Rough figures, taken from calculations and perturbed at random

Q: What does approximate HSE06 give for the C_Si-Li_i complex in α-quartz SiO2 (remark: C_Si–Li_i can rearrange into a lower defect)?
A: The binding energy of the neutral pair is 1.93 eV.